Approximate values from a learned model for materials that may not exist (not calculations).

| compound | symmetry | functional | direct contribution to the absorption coefficient at 589 nm [per μm] |
|---|---|---|---|
| Sr₄Se₃S | Cmmm | ML-r²SCAN+rVV10 shifted to the HSE06 gap | 0.0 |
| SnCuYSe₂S | Cmcm | ML-r²SCAN shifted to the HSE06 gap | 0.1 |
| MgRb₂F₂Br₂ | I4/mmm | ML-r²SCAN+rVV10 shifted to the HSE06 gap | 0.0 |
| HgOsF6 | P-1 | ML-r²SCAN shifted to the HSE06 gap | 0.0 |
| SrB₄O₇ | Pmn2₁ | ML-r²SCAN shifted to the HSE06 gap | 0.0 |
| TlRb₅F₆ | C2/m | ML-r²SCAN shifted to the HSE06 gap | 0.0 |
| Ca₂Ba₂As₂O | C2/m | ML-r²SCAN+rVV10 shifted to the HSE06 gap | 4.2 |
| HgLiRbS₂ | I4̄m2 | ML-r²SCAN+rVV10 shifted to the HSE06 gap | 1.4 |
| TiCoLa₂S₅ | Pnma | ML-r²SCAN+rVV10 shifted to the HSE06 gap | 15.5 |
| K2HgGeTe4 | I-42m | ML-r²SCAN+rVV10 shifted to the HSE06 gap | 12.2 |
| HfBiF₇ | P2₁ | ML-r²SCAN shifted to the HSE06 gap + SOC | 0.0 |
| Rb₂HfB₂O₆ | R3̄m | ML-r²SCAN shifted to the HSE06 gap | 0.0 |
| ScCaSrO₃Cl | P4/nmm | ML-r²SCAN+rVV10 shifted to the HSE06 gap | 0.0 |
| BiCaTeSF | Cmcm | ML-r²SCAN+rVV10 shifted to the HSE06 gap | 9.2 |
| Os₂NiSr₃O₉ | P3̄m1 | ML-r²SCAN+U shifted to the HSE06 gap | 0.0 |
| In₂Rb₂Te₃ | C2/m | ML-r²SCAN+rVV10 shifted to the HSE06 gap | 4.4 |
| Mn4B2O7 | P63/mmc | ML-r²SCAN shifted to the HSE06 gap | 0.0 |
| Zn₂SiTe₈O₂₈ | P2₁/c | ML-r²SCAN shifted to the HSE06 gap | 0.0 |
| ThCs₂Cl₈ | C2/m | ML-r²SCAN+rVV10 shifted to the HSE06 gap | 0.0 |
| C₅Y₃O₁₂ | I2₁2₁2₁ | ML-r²SCAN shifted to the HSE06 gap | 0.0 |
| ZrCoCs₂O₄ | Cmc2₁ | ML-r²SCAN+U shifted to the HSE06 gap | 0.0 |
| Ti₆La₃N₁₁ | P4bm | ML-r²SCAN shifted to the HSE06 gap | 5.0 |
| Np₂KCsN₄O₁₆ | Cmc2₁ | ML-r²SCAN shifted to the HSE06 gap | 0.0 |
| C₁₄H₁₄Cl₂N₂OZn | P1̄ | ML-r²SCAN+rVV10 shifted to the HSE06 gap | 0.0 |
| VBa₂O₄ | Cmcm | ML-r²SCAN+U shifted to the HSE06 gap | 0.0 |
| AgCs₂Cl₂F₂ | Cmce | ML-r²SCAN shifted to the HSE06 gap | 0.0 |
| Ca3AsN | P63/mmc | ML-r²SCAN+rVV10 shifted to the HSE06 gap | 3.4 |
| RbKAuAs | P21/m | ML-r²SCAN+rVV10 shifted to the HSE06 gap | 2.0 |
| RhGaSr₃O₆ | R3̄c | ML-r²SCAN shifted to the HSE06 gap | 0.0 |
| Ag₄Y₄Se₃SO₄ | C2 | ML-r²SCAN shifted to the HSE06 gap | 0.4 |
| BeBH9Se6 | Cc | ML-r²SCAN+rVV10 shifted to the HSE06 gap | 0.0 |
| CrSr₂NaF₈ | P2₁/c | ML-r²SCAN+U shifted to the HSE06 gap | 0.0 |